Estimates, from a fitted model

For each compound: ML-estimated band gap [eV]; ML-estimated melting point [kelvins]; ML-estimated thermal expansion coefficient α [10⁻⁶/K]; ML-estimated shear modulus [GPa]
BeBa2Sb2: 0.92 1437 15 20
Be2.25Zn0.75N2: 3.45 1748 9 120
Li4La2SiB4O13: 6.82 1408 12 48
Sr0.85Ba0.15S [Fm-3m]: 4.02 2316 14 33
Ga0.9Bi0.1O: 2.88 1561 7.4 50
Cu2TaBaSe4: 2.06 1281 13 16
K0.03Rb0.97GdS2: 3.81 1820 16 27
Y2MgRuS6: 1.10 1552 10 35
PrIn2BrO4: 3.08 1800 12 39
Ga18Sb5: 0.68 496 13 27
Li2.19P0.7Se0.81: 2.24 1178 22 29
Lu2Tl3AsO11: 2.69 1485 9 48
GaSe0.47Te0.53: 1.64 1109 11 17
Cu1.72Cd1.16Si0.0297Ge0.9603Se4: 1.35 1090 9 23
H9Ru6IBrNO: 1.92 819 19 22
MgTmKSe3: 3.00 1487 17 20
W3NiCa9Sr2N14: 1.92 1848 11 54
Cu3Ti4O12H2: 2.50 1445 7.5 58
S3O [Pm-3m]: 2.70 399 24 7.8
RuP3Ga0.08O8.92: 2.46 1047 12 33
CsSb4N7: 2.06 946 15 30
BaCu2Ge0.33Sn0.67Se4: 1.60 1129 13 21
Sb4Pd3Se5: 0.51 1032 12 31
CsTbSe2: 2.93 1716 16 23
Fe2Ag2Bi2S3Cl8: 1.66 717 18 12
Al2CdSe3.25S0.75 [I-4]: 3.17 1425 8 21
Zn0.84Cu1.16SeI2Br4 [Fm-3m]: 1.85 537 26 7.1
TaAgNb2S10: 1.01 1256 11 25
HgTl3Br5: 2.75 550 33 7.2
Al0.02Cd0.98O [Fm-3m]: 2.55 1607 14 49
Rb2BaV2S11: 1.66 951 23 11
Bi4BrCl2.92N0.08O4: 2.98 917 20 26